Calculated results with some random noise added

Q: What does approximate HSE06 give for Ge on Si's site next to interstitial Cl in c-Si?
A: The binding energy with pair and constituents neutral is 0.31 eV.